A fitted model's guesses for real and hypothetical materials (not calculations):

crystal	symmetry	system	method	remark	VBM depth below vacuum [eV]
Ca5CdO6	C2/m	(13-1) surface, from the bulk band edges	ML-r2SCAN	-	4.5
W2NiCo2K6O11	P-1	(011) face, from the bulk band edges	ML-r2SCAN+U	-	2.6
PrSeCl	P4/nmm	(001) face, from the bulk band edges	ML-r2SCAN+rVV10	4f levels left out	6.3
GaAg3Na12Cl16	Im-3m	(310) face, from the bulk band edges	ML-HSE06	-	5.7
AlInS3	P-31m	(0001) surface, from the bulk band edges	ML-r2SCAN+rVV10	-	7.1
Y7H2O7F5	R3	(3-2-12) face, from the bulk band edges	ML-r2SCAN	-	5.9
NbRb2F6	P-3m1	(10-10) face, from the bulk band edges	ML-HSE06	-	3.5
CdK2Rb2As2	R-3m	(01-18) face, from the bulk band edges	ML-r2SCAN+rVV10	-	2.5
Cu2Mg2Sr3P4	P-3m1	(0001) face, from the bulk band edges	ML-HSE06	-	2.9
SrO	Fm-3m	(100) face, from the bulk band edges	ML-r2SCAN	-	4.0
YSr2SbO6	P63/mmc	(0001) face, from the bulk band edges	ML-r2SCAN	-	4.0
SeO3	R-3c	(01-12) face, from the bulk band edges	ML-HSE06	-	10.6
Zn2HgK3F9	P-3m1	(01-12) face, from the bulk band edges	ML-HSE06	-	7.9
NiAsO3	P-1	(010) face, from the bulk band edges	ML-HSE06	-	7.3
GaSi3C3N	P21/c	(001) face, from the bulk band edges	ML-HSE06	-	5.9
SnCa8GeAs8	P212121	(010) face, from the bulk band edges	ML-HSE06	-	3.6